Machine-learning estimates, not calculations

Calculations on Ge interstitial migration in cuprite Cu<sub>2</sub>O (space group Pn-3m, cubic) (charge state +2) with ML-predicted DFT-r2SCAN yield a migration barrier of 0.69 eV.